Task: estimate the ML-r²SCAN+SOC result for K$_{4}$Li$_{2}$SO$_{6}$ (P2$_{1}$/c).
Answer: valence spin splitting coefficient α 0.0000 eV Å

Q: What does ML-r2SCAN give for LaNi$_{3}$As$_{2}$ (C2/m)?
A: The elastic constant (C33) is 183 GPa.

Task: estimate the ML-r²SCAN+rVV10 result for HfTiMnNiSi2 (P21/m).
Answer: largest atomic moment 2.81 μB

Task: estimate the ML-r2SCAN result for Ru$_{2}$Rh$_{2}$Pt (P$\bar{3}$m1).
Answer: width of hyperbolic range 0.000 eV

Q: What does ML-r2SCAN give for W$_{2}$Fe$_{5}$MgB$_{2}$ (P4/mbm)?
A: The absorption of a small sphere in water (400 to 700 nm) is 10.2 μm²/μm³.

Task: estimate the ML-r²SCAN+rVV10 result for CaAg$_{3}$P$_{2}$ (C2/m).
Answer: interband ε2 (3 eV) 13.4

Task: estimate the ML-r2SCAN result for LaAgMgSe$_{3}$ (P2$_{1}$/m).
Answer: mean sound speed 2.41 km/s

Q: What does ML-r2SCAN give for Ca$_{3}$PbS$_{4}$ (Fd$\bar{3}$)?
A: The cohesive energy is 4.59 eV/atom.